Throughout this document, values are a machine-learned model's estimates of what the named functional would produce, not calculations or measurements. Some random noise has been added.

For the TiN(001)-on-Ti-terminated aluminium diboride-type TiB<sub>2</sub>(0001) interface carrying 11.6 atoms/nm² of boron (remark: not checked against measurements), the ML-r²SCAN work of separation (relaxed, with the impurity staying on whichever surface gives the lower energy) is about 2.6 J/m².
Based on ML-r²SCAN, the relaxed work of separation (cost per unit area of detaching the film, with the impurity on the more favourable face) for the Rh(001)/HfO<sub>2</sub>(100) (polar orthorhombic hafnia type) interface after the addition of 0.92 ML of boron (remark: not checked against measurements) is estimated at 1.3 J/m².
For Rh(001) on zircon-type ScPO<sub>4</sub>(100) with 4.4e14 atoms/cm² of fluorine trapped beneath the film (remark: not checked against measurements), the ML-r²SCAN relaxed adhesion energy (work per area to split the interface, minimized over which surface keeps the impurity) is 0.97 J/m².
According to ML-r²SCAN, the relaxed separation work for the interface between Zn(0001) and orthorhombic perovskite-type LaScO<sub>3</sub>(100) containing oxygen at a coverage of 0.45 ML (remark: not checked against measurements) equals about 1.2 J/m².
Question: For HfO<sub>2</sub>(001) (baddeleyite type) covered first with 5.1 atoms of nitrogen per square nanometre and then with Ru(0001) (remark: this method failed a lab check: a work of adhesion's change between two substrates), what is the work of separation (relaxed, with the impurity staying on whichever surface gives the lower energy) in ML-r2SCAN+rVV10? Answer: 1.8 J/m².
At the ML-r2SCAN+rVV10 level, the relaxed work of separation for Ru(0001) on C-terminated ζ-Fe2N-type W<sub>2</sub>C(110) with carbon at 1/2 monolayer coverage between them (remark: this method has passed no lab check, and failed one on pairs that react) is about 3.92 J/m².
For the Ni(111)/N-terminated TaN(11-21) (ε-TaN type) junction incorporating carbon at a dose of 1.0e15 cm^-2 (remark: this method has passed no lab check, and failed one on pairs that react), ML-r2SCAN+rVV10 gives the relaxed separation energy per unit area as 2.4 J/m².
Turning to the interface between Ir(111) and wurtzite-type ZnO(10-10) containing 8.0 atoms of nitrogen per square nanometre (remark: this method failed a lab check: a work of adhesion's change between two substrates), the ML-r2SCAN+rVV10 relaxed separation energy per unit area amounts to 0.65 J/m².
ML-r²SCAN puts the work of adhesion (energy per area to part the interface into relaxed surfaces, leaving the impurity where the energy is lower) for the Pd(001)/HfO<sub>2</sub>(-111) (baddeleyite type) boundary decorated with 1.3e15 atoms/cm² of silicon (remark: not checked against measurements) at 0.84 J/m².
Within ML-r2SCAN+rVV10, the work of separation (relaxed, with the impurity staying on whichever surface gives the lower energy) for the Pt(001)/delafossite-type PtCoO<sub>2</sub>(11-20) boundary decorated with chlorine at 1 monolayer coverage (remark: this method has passed no lab check, and failed one on pairs that react) comes to 1.94 J/m².
For Co(0001) in contact with Ga<sub>2</sub>O<sub>3</sub>(100) (β-gallia type) across an interface containing 7.6e14 nitrogen atoms per square centimetre (remark: not checked against measurements), ML-r²SCAN gives the relaxed adhesion energy (work per area to split the interface, minimized over which surface keeps the impurity) as 0.0 J/m².
